Calculated results with some random noise added

Within approximate HSE06, the Al-on-Hf substitution next to substitutional In on the Hf site in monoclinic HfO2 (remark: the host may rearrange around Al_Hf–In_Hf(0)) is found to have a binding energy of the neutral pair of 1.78 eV.

Sc on Si's site next to vanadium (V, which isn't a vacancy) on Si's site in 4H-SiC (space group P63mc) was studied in approximate HSE, where its pairing energy (positive if bound) for (Sc$_{\mathrm{Si}}$–vanadium$_{\mathrm{Si}}$)$^{0}$ from Sc$_{\mathrm{Si}}^{-1}$ + vanadium$_{\mathrm{Si}}^{+1}$ equals 0.66 eV.